Properties predicted by machine learning for known or invented materials (not first-principles results):

Cr$_{13}$Ga$_3$Pd$_{20}$ (P$\bar{3}$m1) / ML-r2SCAN / Young's modulus: 153 GPa
TlScSe$_2$ (R$\bar{3}$m) / ML-r2SCAN+rVV10 shifted to the HSE06 gap / estimated onset above band gap: 1.414 eV
SnSe (P-3m1) / ML-r2SCAN+rVV10 / mean phonon frequency: 103 cm-1
Sr$_2$BaTeO$_6$ (Fm$\bar{3}$m) / ML-r2SCAN / estimated band gap with spin-orbit coupling: 3.83 eV
V4Cr5Ga (P4/mmm) / ML-r2SCAN / interband ε2 (1 eV): 20.5
La$_2$SiO$_5$(010) [P2$_1$/c]/InSe(0001) [R3m] interface / ML-r2SCAN+rVV10 / interface dipole: -0.02 eV
Cr$_2$Fe$_6$Co$_3$NiIr$_9$ (Fmmm) / ML-r2SCAN / rms Fermi velocity: 3.14 ×10⁵ m/s
Na2Mg(PO4)(OH) (P21/c) / ML-r2SCAN / vibrational free energy (1000 K): -150 meV/atom
NaBaBi (P$\bar{6}$2m) / ML-r2SCAN+rVV10 / electron density of states mass: 0.111 m_e
InTl3Se4 (P63mc), at 300 K / ML-r2SCAN+rVV10 / lattice thermal diffusivity: 0.327 mm²/s
PdAl$_2$F$_8$ (P2$_1$/c) / ML-r2SCAN+rVV10 / estimated least direct gap: 2.04 eV
C$_{22}$H$_{20}$Br$_2$N$_4$O$_6$S$_2$ (P$\bar{1}$) / ML-r2SCAN+rVV10 / universal anisotropy index: 5.7
ZrNb$_2$In$_7$Si$_3$ (I$\bar{4}$2m) / ML-r2SCAN / mean interband ε2 from 800 to 2500 nm: 30.1
Ba$_2$Ni$_2$MoP$_3$O$_{16}$ (P3) / ML-HSE06 / estimated least direct gap: 1.51 eV
VCrC2 (R-3m), (10-17) surface / ML-r2SCAN / tensile surface stress averaged over directions: 2.35 N/m
Rb2Al2Sb3 (Pbca) / ML-r2SCAN+rVV10 shifted to the HSE06 gap / refractive index at 589 nm: 3.66
Pu2AsON (P3m1) / ML-r2SCAN / volume: 17.5 Å³/atom
film of Ta$_2$N(11$\bar{2}$$\bar{1}$) [P$\bar{3}$1m] on K$_2$PdCl$_6$(100) [Fm$\bar{3}$m] / ML-r2SCAN+rVV10 with HSE06 band edges (remark: this method failed a lab check) / hole barrier: 1.72 eV
I4/mmm La2O2Te(101) on R-3c Al2O3(01-12) / ML-r2SCAN+rVV10 with HSE06 band edges / conduction offset (film less substrate): -2.50 eV
Fe(TeO$_3$)H (P2$_1$/m) / ML-r2SCAN shifted to the HSE06 gap / efficiency of an ideal solar cell 0.5 μm thick by direct absorption: 2.7 %
Sr$_3$TaO$_5$ (R$\bar{3}$) / ML-HSE06 / estimated least direct gap with spin-orbit coupling: 1.32 eV
C$_{12}$H$_6$Sb$_4$O$_2$S$_2$ (P2$_1$/c) / ML-r2SCAN+SOC / valence spin splitting coefficient α: 0.0000 eV Å
In0.375Al0.4375Ga0.1875As/In0.3125Ga0.6875Sb on InP(001) / ML-HSE06+SOC / estimated second layer's gap: 0.373 eV
CaHf(VO$_4$)$_2$ (I$\bar{4}$m2) / ML-r2SCAN / largest longitudinal e: 0.06 C/m²